To the reader: each result here is what a machine-learned model estimates the named functional would give, not a calculation or measurement. Some random noise has been added.

If surrogate r2SCAN+rVV10 is used for Au(001) in contact with scheelite-type HfGeO4(001) across an interface containing C at 0.77 monolayer coverage (remark: this method failed a lab check: a work of adhesion's change between two substrates), the resulting film-substrate work of separation (including relaxation, with the impurity remaining on the surface where it is more stable) is about 0.6 J/m2.
In the case of the interface between RuAl(110) and MoB2(10-14) (rhombohedral MoB2 structure) containing 9.6 Al atoms per square nanometre (remark: this method has passed no lab check, and failed one on pairs that react), the film-substrate work of separation (including relaxation, with the impurity remaining on the surface where it is more stable) from surrogate r2SCAN+rVV10 is about 2.9 J/m2.
Note on an overlayer of Ag(111) on TaN(001) (rock salt structure) with 5.7e14 atoms/cm² of B at the buried interface (remark: this method has passed no lab check, and failed one on pairs that react): work of separation (relaxed separated slabs minus the joined interface, per unit area, with the impurity on its preferred side) with surrogate r2SCAN+rVV10 is 2.5 J/m2.
If surrogate r2SCAN is used for an overlayer of Cr(110) on NbN(001) (rock salt structure) with a sheet density of 1.7e14 C atoms per cm² at the buried interface (remark: not checked against measurements), the resulting work of separation (relaxed, with the impurity staying on whichever surface gives the lower energy) is 2.5 J/m2.
Result for a layer of W(110) on a substrate of S-ended 211 MAX-type Ti2SC(0001) with a sheet density of 9.0e14 S atoms per cm² sandwiched between them (remark: this method has passed no lab check, and failed one on pairs that react), surrogate r2SCAN+rVV10 level, relaxed work of separation: 0.5 J/m2.
Modelling the interface between Ag(111) and C-ended WC(0001) (tungsten carbide structure) containing 2.0 atoms/nm² of F (remark: not checked against measurements) with surrogate r2SCAN, one finds that the relaxed adhesion energy (work per area to split the interface, minimized over which surface keeps the impurity) is 2.0 J/m².
Applied to the Al(111)/C40-type TaSi2(11-21) junction incorporating 8.7e14 Cl atoms per square centimetre (remark: not checked against measurements), surrogate r2SCAN gives the relaxed film-substrate work of separation as 0.52 J/m2.
For NiAl(110) on MoSi2(001) (molybdenum disilicide structure) with S impurities at 3.3e14 cm⁻² between them (remark: this method has passed no lab check, and failed one on pairs that react), we find the surrogate r2SCAN+rVV10 relaxed separation energy per unit area to be 1.4 J/m2.
For Nb(110)/HfSi(210) (FeB structure) with N at a coverage of 1 ML between film and substrate (remark: this method has passed no lab check, and failed one on pairs that react), surrogate r2SCAN+rVV10 gives the separation energy per unit area (after relaxation, impurity kept on the side that minimizes the energy) as 2.1 J/m2.
Evaluating the interfacial work of separation (both surfaces relaxed, impurity retained by the one that binds it more strongly) for RuO2(110) (rutile structure) coated with Pd(001), with 1/2 ML of H at the boundary (remark: this method has passed no lab check, and failed one on pairs that react) with surrogate r2SCAN+rVV10 gives about 1.5 J/m2.
Surrogate r2SCAN puts the impurity-modified work of separation for HfO2(101) (tetragonal zirconia structure) covered first with S impurities at 1.3e15 cm⁻² and then with Os(0001) (remark: not checked against measurements) at 0.1 J/m².
Question: For the Rh(111)/YF3(010) (β-YF3 structure) interface with C impurities at 3.6e14 cm⁻² (remark: this method failed a lab check: a work of adhesion's change between two substrates), what is the work of separation after relaxation in surrogate r2SCAN+rVV10? Answer: 0.4 J/m2.
Question: For an interface holding an amount of O equivalent to 0.75 ML between Sn(100) and SiO2(111) (α-cristobalite structure) (remark: this method failed a lab check: a work of adhesion's change between two substrates), what is the impurity-modified work of separation in surrogate r2SCAN+rVV10? Answer: 0.9 J/m2.
Within the surrogate r2SCAN+rVV10 approximation, the relaxed film-substrate work of separation for Al(111) bonded to TiSi-ended Mn5Si3-type Ti5Si3(0001) with a sheet density of 8.4e14 F atoms per cm² in between (remark: this method has passed no lab check, and failed one on pairs that react) takes the value about 1.3 J/m2.
For Rh(001) deposited over 11.7 atoms/nm² of Mg on quartz-type SiO2(0001) (remark: not checked against measurements), the relaxed separation work at the surrogate r2SCAN level of theory is 0.2 J/m².
For an interface holding 7.7e14 S atoms per square centimetre between NiAl(110) and orthorhombic perovskite-type LaScO3(100) (remark: this method failed a lab check: a work of adhesion's change between two substrates), we find the surrogate r2SCAN+rVV10 work of separation to be about 0.72 J/m².
Surrogate r2SCAN+rVV10 puts the relaxed separation work for a film of Al(111) on HfO2(101) (tetragonal zirconia structure) with 0.43 ML of Ti at the interface (remark: this method failed a lab check: a work of adhesion's change between two substrates) at 2.04 J/m2.
Here the work of separation (relaxed, with the impurity staying on whichever surface gives the lower energy) for the interface between In(101) and Mo-ended CuAl2-type Mo2B(001) containing F at a dose of 3.3e14 cm^-2 (remark: not checked against measurements) is given by surrogate r2SCAN as about 1.7 J/m².
